These calculated values have been blurred a little, so none is exact.

For the interface of MgS with Hg₀.₀₆₂₅Zn₀.₁₈₇₅Cd₀.₇₅S on a (001) GaAs substrate, we find the approximate HSE06 with spin–orbit coupling hole barrier from the first layer into the second layer to be about -1.07 eV.
Here the hole barrier from the first layer into the second layer for the interface of GaP₀.₀₆₂₅Sb₀.₉₃₇₅ with GaAs₀.₁₂₅Sb₀.₈₇₅ on a (001) GaAs₀.₁₂₅Sb₀.₈₇₅ substrate is given by approximate HSE06 with spin–orbit coupling as 0.14 eV.
Note that the approximate HSE06 with spin–orbit coupling hole barrier from the first layer into the second layer for the interface of AlN with Al₀.₈₁₂₅Ga₀.₁₈₇₅N on a (0001) Al₀.₁₈₇₅Ga₀.₈₁₂₅N substrate (remark: this method failed a lab check: barrier for holes) is about 0.02 eV.
The table lists the approximate HSE06 with spin–orbit coupling hole barrier from the first layer into the second layer for the interface of GaAs with In₀.₀₆₂₅Al₀.₁₈₇₅Ga₀.₇₅As on a (001) GaAs substrate as 0.14 eV.
The approximate dielectric-dependent hybrid with spin–orbit coupling functional places the hole barrier from the first layer into the second layer for the interface of β-Al₀.₂₅Ga₁.₇₅O₃ with β-Al₀.₇₅In₀.₂₅GaO₃ on a (−201) β-Al₀.₇₅In₀.₂₅GaO₃ substrate (remark: this method failed a lab check: barrier for holes) at -0.01 eV.
We report the approximate HSE06 with spin–orbit coupling hole barrier from the first layer into the second layer for In0.0625Al0.9375As/GaAs on GaAs(001) as -0.6 eV.
